// SnHg3Pd6Se10: ML-estimated direct energy gap is 0.19 eV